Formula  Space group  System  Theory  Remark  Result
a-AsSe (atomic ratio As:Se = 15:85)  -  -  ML-r2SCAN+D3  a learned potential made the glass  formation energy 0.1 eV/atom
Na₃Fe₂Se₄  Pnma, No. 62  (210) surface plane  ML-r²SCAN  -  surface energy 0.4 J/m2
RaGd₂PdO₅  P4/mbm, No. 127  (221) surface plane, from the bulk band edges  ML-HSE  -  ionization energy 5.1 eV
amorphous Ta64Mg14Ge13Hf9 oxide  -  -  ML-r²SCAN  a learned potential made the glass  static dielectric constant 16
Au₃Sn  P6₃/mmc, No. 194  Auᵢ migration, path: the easiest  ML-r2SCAN on a learned potential's paths  -  migration barrier 0.1 eV
La2TiO5  Pnma  (201) surface  ML-r2SCAN+rVV10  -  surface energy 1.0 J/m2
Ag₃PS₃  R3c, No. 161  -  ML-r2SCAN+rVV10  -  predicted band gap 1.4 eV
Pm-3m ThTe(110) on I41/amd NbBO4(110)  -  -  ML-r2SCAN+rVV10  this method failed a lab check  work of separation 2.0 J/m²
NiHg(AsO₄)₂  R3, No. 146  -  ML-r2SCAN+U  -  mean electron effective mass 4 m_e
Fr₂ZnF₅  P4/mmm, No. 123  (103) surface plane  ML-r2SCAN+rVV10  -  ionization energy 6.9 eV
TiN (100) (Fm-3m) on top of TaRuSb (100) (F-43m)  -  -  ML-r2SCAN+rVV10 with HSE06 band edges  this method failed a lab check  electron barrier 0.5 eV
ZrO₂ (001) (P4₂/nmc)/Al₄SiC₄ (10-10) (P6₃mc) interface  -  -  ML-r2SCAN+rVV10 with HSE06 band edges  -  valence offset (film less substrate) -3.5 eV